Rough figures, taken from calculations and perturbed at random

formula & symmetry & system & method & remark & result \\
\hline
BN & - & diffusing As interstitials [+1], hexagonal, unpaired electrons: 2 & approximate HSE06 & - & migration enthalpy (within the (0 0 1) plane) 0.06 eV \\
SiGe, ordered as zinc blende (the real alloy is random) & - & C on Si's site next to P on Si's site & approximate HSE06 & C_Si–P_Si(+1) can rearrange into a lower defect; C_Si–P_Si(0) can rearrange into a lower defect; at or just beyond a band edge in HSE06 & energy of the +1/0 transition above the valence band top 1.42 eV \\
Hf0.5Zr0.5O2 in hafnia's polar orthorhombic form, with Hf and Zr in alternate (001) planes & - & nearest-neighbor pair of Ta on the Hf site and Al substituting for Zr & approximate HSE06 & - & +1/0 level, VBM-referenced 1.13 eV \\
alpha-quartz SiO2 & P3221 & C in place of one Si atom paired with a vacancy on the Si site & approximate HSE06 & the host may rearrange around C_Si–v_Si(-1); C_Si–v_Si can rearrange into a lower defect & charge-conserving binding energy for C_Si(0) + v_Si(-1) → C_Si–v_Si(-1) 0.95 eV \\
wurtzite ZnO & - & complex of aluminum substituting for zinc and tin in place of one zinc atom & approximate HSE06 & - & thermodynamic +3/+1 level above the valence band 1.97 eV \\
sapphire (Al2O3) & - & Mg_Al-Cu_i complex & approximate HSE06 & the host may rearrange around Mg_Al–Cu_i(-2); Mg_Al–Cu_i can rearrange into a lower defect & transition level above valence band (0/-2) 7.66 eV \\
o-HfO2 & Pca21 & substitutional aluminum on the hafnium sublattice & approximate HSE06 & the host may rearrange around Al_Hf(+1) & distance of the +1/0 level below the conduction band 5.03 eV \\
β-Ga2O3 & - & nearest-neighbour configuration of Al occupying one Ga site and a vacancy on the Ga sublattice & approximate HSE06 & the host may rearrange around Al_Ga–v_Ga(-2); Al_Ga–v_Ga can rearrange into a lower defect; the host may rearrange around v_Ga(-2); v_Ga can rearrange into a lower defect & pair binding energy for a Fermi level at mid-gap 0.14 eV \\
zircon-type ZrSiO4 & - & N occupying one O site directly beside one P atom in place of a host Si atom & approximate HSE06 & - & fixed-charge binding energy for N_O(+1) + P_Si(+1) → N_O–P_Si(+2) -0.4 eV \\
w-AlN & - & Be on Al's site next to Ti on Al's site & approximate HSE06 & - & transition level above valence band (-1/-2) 5.69 eV \\
zinc-blende ZnTe & - & 0 state of Ti_Zn bound to a nearest-neighbour Zn vacancy & approximate HSE06 & - & energy barrier for diffusion (excluding formation) (in all three dimensions) 1.02 eV \\
3C-SiC & - & diffusing Co interstitials with charge +1, unpaired electrons: 2 & approximate r2SCAN & - & energy barrier for diffusion (excluding formation) (in all three dimensions) 1.98 eV \\
GeO2 & P3121 & +1 state of interstitially diffusing H, α-quartz & approximate r2SCAN & - & rate-limiting migration barrier (in all three dimensions) 0.4 eV \\
zinc-blende InP & - & nitrogen replacing a phosphorus atom paired with an indium vacancy & approximate HSE06 & N_P–v_In can rearrange into a lower defect; v_In can rearrange into a lower defect & complex binding energy for total charge -3 0.33 eV \\
MoS2 & - & Ge interstitial with charge +2, bulk 2H & approximate r2SCAN & r2SCAN's barrier changed by -0.16 eV from the smaller supercell to the larger, so it may not be converged in the cell's size & migration barrier (within the (0 0 1) plane) 1.39 eV \\
beta-Si3N4 & - & oxygen atom occupying a nitrogen site & approximate HSE06 & the host may rearrange around O_N(-1); the host may rearrange around O_N(-3); some electrons of O_N(-3) may be the host's own & transition level above valence band (-1/-3) 4.53 eV \\
wurtzite GaN & - & Li_Ga-Mg_Ga complex & approximate HSE06 & the host may rearrange around Li_Ga–Mg_Ga(+1); the host may rearrange around Li_Ga–Mg_Ga(0) & transition level for +1/0 relative to the VBM 0.25 eV \\
Si-I & - & Ga on Si's site next to In on Si's site & approximate HSE06 & - & ε(-1/-2) referenced to the valence band edge 1.12 eV \\
monoclinic ZrO2 & P21/c & complex of a N atom occupying an O site and a Ta atom occupying a Zr site & approximate HSE06 & - & reaction energy gain for N_O(-1) + Ta_Zr(0) → N_O–Ta_Zr(-1) 0.17 eV \\
CaF2 & Fm-3m & F_i interstitial beside Y at a Ca site & approximate HSE06 & the host may rearrange around F_i(+1) & Fermi-level-dependent binding energy at the host's own trapped hole's level 0.06 eV \\
CuAu-I ordered InGaAs2 & P-4m2 & Sn at an In site paired with a vacant As site, an ordered alloy & approximate HSE06 & - & pair binding energy at total charge 0 0.49 eV \\
Ni & - & Sn_Ni–V_Ni pair, fcc & approximate r2SCAN & - & migration enthalpy (in all three dimensions) 1.21 eV \\
In2O3 & Ia-3 & tungsten migration by the interstitial mechanism, bixbyite, charge +4 & approximate r2SCAN & In r2SCAN a form with the displaced host atom further from the guest, or the host further rearranged, lies up to 1.2 eV below the lowest compact form; If the spin changes on the way, to 2 unpaired electrons, the barrier in r2SCAN could be as low as 1.58 eV; If the spin changes on the way, to 2 unpaired electrons, the barrier in HSE06 could be as low as 1.50 eV & hopping barrier for long-range diffusion (in all three dimensions) 2.1 eV \\
bixbyite Sc2O3 & - & Pd_int(+2), unpaired electrons: 2 & approximate HSE06 & If the spin changes on the way, to 0 unpaired electrons, the barrier in r2SCAN could be as low as 1.37 eV; If the spin changes on the way, to 0 unpaired electrons, the barrier in HSE06 could be as low as 1.28 eV & long-range migration barrier (in all three dimensions) 1.59 eV \\
rutile TiO2 & - & Ge_Ti–V_Ti complex carrying total charge -4 & approximate HSE06 & - & hopping barrier for long-range diffusion (along [0 0 1]) 1.45 eV \\
Pt & - & Pt-site Ni with an adjacent Pt vacancy, fcc & approximate r2SCAN & - & hopping barrier for long-range diffusion (in all three dimensions) 1.27 eV \\